Surrogate-model predictions

Within ML-estimated r²SCAN+rVV10, C2/m Nb6C5(110) on R-3m Pt2Te3(0001) is found to have a work of separation of 1.62 J/m². Pm-3m SrTl(110) on P63/mmc PdTe(10-10) was studied in ML-estimated r²SCAN+rVV10, where its work of separation equals 1.5 J/m². Within ML-estimated r²SCAN+rVV10, I4/mmm Gd2BiO2(001) on Fm-3m Ba2MgWO6(100) (remark: this method failed a lab check: work of separation) is found to have a work of separation of 2.77 J/m². the W2B(101)/Li3Sb(100) interface was studied in ML-estimated r²SCAN+rVV10 (remark: this method failed a lab check: work of separation), where its work of separation equals 2.41 J/m². I41/amd BaCu2O2(100) on Pnma TlAgTe(101) was studied in ML-estimated r²SCAN+rVV10, where its work of separation equals 0.82 J/m². the MnIr(101)/TaIr3(100) interface was studied in ML-estimated r²SCAN+rVV10, where its work of separation equals 5.27 J/m². Pnnm PtGe2(110) on Fm-3m ThSe(100) was studied in ML-estimated r²SCAN+rVV10, where its work of separation equals 1.68 J/m². the NbGa3(001)/HoHg(100) interface was studied in ML-estimated r²SCAN+rVV10, where its work of separation equals 3.01 J/m². the Pd5B2(100)/ZrB2(11-20) interface was studied in ML-estimated r²SCAN+rVV10, where its work of separation equals 3.58 J/m². Within ML-estimated r²SCAN+rVV10, the Pt2Ge(10-11)/cubic TaN(100) interface is found to have a work of separation of 2.54 J/m². the IrO2(100)/Ga2Se3(010) interface was studied in ML-estimated r²SCAN+rVV10 (remark: this method failed a lab check: work of separation), where its work of separation equals 1.3 J/m². the CaS(100)/InP(100) interface was studied in ML-estimated r²SCAN+rVV10, where its work of separation equals 0.89 J/m². P63/mmc RhTe(10-11) on R-3m Bi3Se4(0001) was studied in ML-estimated r²SCAN+rVV10, where its work of separation equals 1.3 J/m². P63mc CuI(10-10) on P-421m BaS3(001) was studied in ML-estimated r²SCAN+rVV10, where its work of separation equals 0.31 J/m². the Ag(110)/CdGeAs2(101) interface was studied in ML-estimated r²SCAN+rVV10 (remark: this method failed a lab check: work of separation), where its work of separation equals 1.17 J/m². Within ML-estimated r²SCAN+rVV10, the Ir3Ge7(110)/Sr2NBr(10-14) interface (remark: this method failed a lab check: work of separation) is found to have a work of separation of 1.28 J/m². the ScB2(10-11)/AlP(110) interface was studied in ML-estimated r²SCAN+rVV10 (remark: this method failed a lab check: work of separation), where its work of separation equals 1.77 J/m². Within ML-estimated r²SCAN+rVV10, the Pt6Si5(001)/Lu(0001) interface is found to have a work of separation of 4.59 J/m². the Ta2GaC(0001)/ZrNi3(0001) interface was studied in ML-estimated r²SCAN+rVV10, where its work of separation equals 4.92 J/m². the cubic CdS(110)/LaOF(001) interface was studied in ML-estimated r²SCAN+rVV10, where its work of separation equals 0.8 J/m². Within ML-estimated r²SCAN+rVV10, the BaMoO3(111)/TiSi2(001) (Fddd) interface is found to have a work of separation of 3.26 J/m². Within ML-estimated r²SCAN+rVV10, the YRh2(110)/TaN(11-20) (P-6m2) interface is found to have a work of separation of 3.81 J/m². Within ML-estimated r²SCAN+rVV10, Fm-3m Pd(111) on I-43d Th3Sb4(110) (remark: this method failed a lab check: work of separation) is found to have a work of separation of 3.24 J/m². Within ML-estimated r²SCAN+rVV10, Ti(0001) on NiSi(011) (MnP structure) (remark: this method has passed no lab check, and failed one on pairs that react) is found to have a work of separation of 4.4 J/m².